# ML estimates for real and hypothetical materials (not calculations)

With ML-r2SCAN meta-GGA, we obtain for ZnInGaSeS<sub>3</sub> [P1] a longitudinal piezoelectric d constant maximised over direction of 4.2 pC/N.
With ML-r2SCAN+rVV10 and r2SCAN, we obtain for ordered Mg<sub>0.5</sub>Cd<sub>0.5</sub>Te [P-4m2] a longitudinal piezoelectric d constant maximised over direction of 3.6 pC/N.
Calculations on FeSb<sub>4</sub>P<sub>4</sub> [P1] with ML-r2SCAN meta-GGA yield a longitudinal piezoelectric d constant maximised over direction of 4.2 pC/N.
With ML-r2SCAN+U and HSE06, we obtain for CaMnFe<sub>4</sub>O<sub>8</sub> [F-43m] a longitudinal piezoelectric d constant maximised over direction of 1.7 pC/N.
Calculations on ordered Li<sub>3</sub>Ta<sub>0.5</sub>Nb<sub>0.5</sub>Se<sub>4</sub> [F-43m] with ML-r2SCAN meta-GGA yield a longitudinal piezoelectric d constant maximised over direction of 5.2 pC/N.
With ML-r2SCAN+rVV10 and r2SCAN, we obtain for MgZn<sub>2</sub>Te<sub>2</sub>Se [P3m1] a longitudinal piezoelectric d constant maximised over direction of 2.3 pC/N.
With ML-r2SCAN meta-GGA, we obtain for Na2GeS3 [Cc] a longitudinal piezoelectric d constant maximised over direction of 16.9 pC/N.
Calculations on Mn<sub>3</sub>VS<sub>4</sub> [P-43m] with ML-r2SCAN+rVV10 and r2SCAN yield a longitudinal piezoelectric d constant maximised over direction of 5.2 pC/N.
Calculations on Sn<sub>3</sub>TiO<sub>5</sub> [P2<sub>1</sub>] with ML-r2SCAN meta-GGA yield a longitudinal piezoelectric d constant maximised over direction of 13.5 pC/N.
Calculations on K<sub>2</sub>TiO<sub>3</sub> [Cmc2<sub>1</sub>] with ML-r2SCAN meta-GGA yield a longitudinal piezoelectric d constant maximised over direction of 12.8 pC/N.
With ML-r2SCAN+rVV10 and r2SCAN, we obtain for CsTbGeSe4 [P21] a longitudinal piezoelectric d constant maximised over direction of 2.9 pC/N.
Calculations on Zn4Se3Te [P-43m] with ML-r2SCAN meta-GGA yield a longitudinal piezoelectric d constant maximised over direction of 0.2 pC/N.
With ML-r2SCAN meta-GGA, we obtain for Zn4Se3S [P-43m] a longitudinal piezoelectric d constant maximised over direction of 0.3 pC/N.
Calculations on Na<sub>2</sub>HfF<sub>6</sub> [P-62m] with ML-r2SCAN meta-GGA yield a longitudinal piezoelectric d constant maximised over direction of 6.2 pC/N.
Calculations on RaSb [P-62m] with ML-r2SCAN+rVV10 and r2SCAN yield a longitudinal piezoelectric d constant maximised over direction of 2.1 pC/N.
Calculations on TiSnO<sub>4</sub> [Cm] with ML-r2SCAN meta-GGA yield a longitudinal piezoelectric d constant maximised over direction of 6.1 pC/N.